crystal; symmetry; case; functional; remark; result
CaCs2P2S6; No. 55; -; ML-r2SCAN and r2SCAN+rVV10; -; ion-clamped dielectric constant 3.91
I in the Cu matrix (T = 850 K); -; -; ML-r²SCAN; -; intergranular segregation free energy -1.26 eV
amorphous Zr-Si-Ta-O (cation ratio Zr:Si:Ta = 52:40:8); -; -; ML-r2SCAN with HSE06's shift; "a learned potential made the glass; this method failed a lab check"; predicted optical band gap E_g from the Tauc plot 5.32 eV
AlCuGeTe4(211) surface; No. 82; from the bulk band edges; ML-r²SCAN; -; valence band maximum below the vacuum level 5.09 eV
Y2LaTeO8; No. 10; -; ML-r²SCAN; -; effective mass of electrons 3.4 m_e
GaSb–In0.625Al0.375As0.8125Sb0.1875 heterointerface, strained to InAs (001); -; -; ML-HSE06 + SOC; this method failed a lab check; valence band offset (GaSb relative to In0.625Al0.375As0.8125Sb0.1875) 0.57 eV
Ti3NiZn2; P-3m1; (0001) surface; ML-r2SCAN+rVV10; -; surface formation energy 2.09 J m⁻²
Cs3Na3CdCl8; R-3m; -; ML-r2SCAN+rVV10; -; effective mass of electrons 0.57 m_e